Machine-learning estimates for possibly hypothetical materials.

At the ML-DFT (r2SCAN) level, LaPdZnGe2 (I-4m2) shows a resistivity × MFP, worst axis of 22.9 ×10⁻¹⁶ Ω m².
At the ML-DFT (r2SCAN) level, La$_{4}$IrAgAs$_{2}$ (R$\bar{3}$m) shows a resistivity × MFP, worst axis of 32.8 ×10⁻¹⁶ Ω m².
According to ML-r²SCAN+rVV10, U$_{2}$MnZn$_{3}$Ag$_{4}$Se$_{12}$ (Amm2) has a resistivity × MFP, worst axis of 370 ×10⁻¹⁶ Ω m².
According to ML-DFT (r2SCAN), Ca$_{6}$AgGe$_{8}$Pd$_{3}$ (C2/m) has a resistivity × MFP, worst axis of 58 ×10⁻¹⁶ Ω m².
At the ML-DFT (r2SCAN) level, Al$_{26}$Pd$_{28}$Ru$_{3}$ (Cmmm) shows a resistivity × MFP, worst axis of 19.2 ×10⁻¹⁶ Ω m².
At the ML-DFT (r2SCAN) level, CaY2Rh (P63/mmc) shows a resistivity × MFP, worst axis of 30.3 ×10⁻¹⁶ Ω m².
According to ML-DFT (r2SCAN), Mg6Cu6Be (R-3m) has a resistivity × MFP, worst axis of 12.0 ×10⁻¹⁶ Ω m².
At the ML-DFT (r2SCAN) level, Zn$_{2}$Bi$_{5}$ (R$\bar{3}$m) shows a resistivity × MFP, worst axis of 14.1 ×10⁻¹⁶ Ω m².
At the ML-DFT (r2SCAN) level, Ca$_{4}$Zr$_{2}$Ga$_{6}$Cu$_{10}$Si$_{5}$ (Cmce) shows a resistivity × MFP, worst axis of 36.5 ×10⁻¹⁶ Ω m².
According to ML-DFT (r2SCAN), ZnHf3Al8 (P3m1) has a resistivity × MFP, worst axis of 28.5 ×10⁻¹⁶ Ω m².
According to ML-DFT (r2SCAN), Zr$_{6}$RuBi$_{2}$ (P$\bar{6}$2m) has a resistivity × MFP, worst axis of 39.2 ×10⁻¹⁶ Ω m².
At the ML-DFT (r2SCAN) level, MnRuCo3 (C2/m) shows a resistivity × MFP, worst axis of 20.6 ×10⁻¹⁶ Ω m².